At the ML-r2SCAN level, Mg3Ni18Sn2W4 (space group P63/mmc, No. 194) shows a shear modulus μ of 87 GPa.
At the ML-r2SCAN+rVV10 level, Sm2Sc2SbIrS7 (space group Cmm2, No. 35) shows a shear modulus μ of 43 GPa.
At the ML-r2SCAN level, MgZn2Si3Sn12 (space group P-1, No. 2) shows a shear modulus μ of 21 GPa.
According to ML-r2SCAN, Na2Zn(AsO4)(OH) (space group P1, No. 1) has a shear modulus μ of 22 GPa.
At the ML-r2SCAN level, MgRu4Ga11 (space group P2/m, No. 10) shows a shear modulus μ of 66 GPa.
According to ML-r2SCAN+rVV10, KRb3Cr4S8 (space group C2/m, No. 12) has a shear modulus μ of 33 GPa.
According to ML-PBEsol, Nd2Mn14TeO7 (space group P-6m2, No. 187) has a shear modulus μ of 61 GPa.
According to ML-r2SCAN, Sr2La3In9Ag2Pb (space group R3m, No. 160) has a shear modulus μ of 30 GPa.